Rough figures, taken from calculations and perturbed at random.

The approximate HSE06 segregation energy (from the interior of Si0.25Ge0.75) for Ge on (001)-oriented Si$_{0.25}$Ge$_{0.75}$ with S occupying Ge or Si lattice sites at the interface (1.59×10¹⁴ atoms/cm²) (remark: the alloy is an ordered stand-in) is 0.05 eV.
We consider substitutional Be on the Al or Ga site at the AlN/GaN(0001) heterointerface (2.85×10¹⁴ atoms/cm²), for which the approximate r2SCAN segregation energy (from the interior of GaN) is -0.1 eV.
With the approximate r2SCAN functional, the segregation energy (from the interior of AlAs) for AlAs on (001) GaAs with N substitution for As at the interface (1.56×10¹⁴ atoms/cm²) works out to -0.1 eV.
System: Ge replacing Al, Ga or In at the interface of In$_{0.5}$Al$_{0.5}$P grown on (001) In$_{0.5}$Ga$_{0.5}$P (1.55×10¹⁴ atoms/cm²); functional: approximate r2SCAN; segregation energy (from the interior of In0.5Ga0.5P): 0.0 eV.
The segregation energy (from the interior of Ge) that approximate r2SCAN assigns to Na as an interstitial at the interface of Ge on Si(110) (1.59×10¹⁴ per cm²) is about -0.03 eV.
Result for substitutional Ga on the Al or In site at the In$_{0.5}$Al$_{0.5}$As/InP(001) heterointerface (1.43×10¹⁴ atoms/cm²), approximate HSE06 level, segregation energy (from the interior of InP): 0.00 eV.
When the Si/Si$_{0.75}$Ge$_{0.25}$(001) heterostructure with Be replacing an interfacial Ge or Si atom (0.83×10¹⁴ atoms/cm²) (remark: the alloy is an ordered stand-in) is treated with approximate r2SCAN, the segregation energy (from the interior of Si) is -0.22 eV.
The approximate r2SCAN result for the segregation energy (from the interior of Ge) of interstitial Na at the GaAs/Ge(001) interface (0.78×10¹⁴ atoms/cm²) is about -0.06 eV.
Turning to interstitial Cl at the Ge/Si(001) interface (1.69×10¹⁴ atoms/cm²) (remark: another sort of site lies lower), the approximate r2SCAN segregation energy (from the interior of Si) amounts to 0.0 eV.
